Within ML-r²SCAN, the V_Ru[0] defect in Re-Ru-Ir compound Re2RuIr (P-6m2) (in the ruthenium-rich limit) is found to have a ΔE_f of 3.62 eV.
Within ML-r2SCAN+U, the Vac_V[0] defect in Sr2V3O8 (strontium vanadium oxide) (C2/m) (in the vanadium-rich limit) is found to have a ΔE_f of 5.10 eV.
Within ML-r2SCAN+U, the V_Fe[0] defect in BaFeCl5 (barium iron chloride) (P2_1/c) (in the iron-rich limit) is found to have a ΔE_f of 5.82 eV.
Within ML-r²SCAN, the V_O[0] defect in BeP2O6 (P2_1) (in the oxygen-rich limit) is found to have a ΔE_f of 4.11 eV.